Surrogate-model predictions

| formula | space group | system | theory | remark | result |
|---|---|---|---|---|---|
| 2H-MoS2 | P63/mmc | Ca on Mo's site next to interstitial H | estimated HSE06 hybrid DFT | - | pair binding energy (energy released on pairing) for Fermi energy at the conduction band edge 0.66 eV |
| InGaZnO4 (indium gallium zinc oxide) | P2/m, No. 10 | pair made of Zn-site Sc and O-site N, alloy with ordered site occupancy | ML-predicted HSE06 hybrid DFT | shallow levels aren't counted | trap level Et − Ev (+1/+5) 0.61 eV |
| quartz (silicon(IV) oxide) | P3_221, No. 154 | pair made of a Na interstitial defect and a Cr interstitial defect | ML-estimated HSE06 hybrid DFT | shallow levels aren't counted | trap level Et − Ev (+1/+2) 3.46 eV |
| 4H-carborundum | P6_3mc, No. 186 | pair made of C-site Se and Si-site B | surrogate HSE06 hybrid DFT | - | pair binding energy (energy released on pairing) for B_Si′ + Se_C× → (B_Si-Se_C)′ 1.28 eV |
| Cu2O | Pn-3m | B migration by the interstitial mechanism, cuprite, charge -1 | estimated HSE06 hybrid DFT | - | migration barrier 1.31 eV |
| wurtzite zinc monoxide | - | pair made of a Li interstitial defect and the O vacancy | ML-estimated HSE06 hybrid DFT | - | pair binding energy (energy released on pairing) for neutral pair from neutral constituents 0.1 eV |
| C (carbon) | Fd-3m, No. 227 | pair made of Au on a lattice site and Ag on a lattice site | surrogate HSE06 hybrid DFT | - | pair binding energy (energy released on pairing) for Ag_C′′ + Au_C′ → (Ag_C-Au_C)′′′ 3.36 eV |
| HfZrO4 | Pc | In on Hf's site next to Te on O's site, an ordered alloy | ML-estimated HSE06 hybrid DFT | shallow levels aren't counted | trap level Et − Ev (+3/+5) 1.06 eV |